Within ML-r²SCAN, Chevrel-phase BiMo₆Se₈ is found to have a formation energy of -0.55 eV/atom.